* fcc Au(100)/hexagonal NbB2(10-11) interface: ML-r2SCAN+rVV10 (remark: this method failed a lab check) work of separation 2.49 J/m²